# Learned estimates of DFT results for real and hypothetical materials

Q: What does ML-r2SCAN+U give for zinc manganese oxide (Zn3MnO4) (I4/mmm, no. 139)?
A: The net spin moment is 0.000 μ_B/atom.

Task: estimate the ML-DFT (r2SCAN) result for MgNb4Ga4Ir3Rh (Amm2, no. 38).
Answer: imaginary part of the dielectric constant due to interband transitions at 3 eV 21.2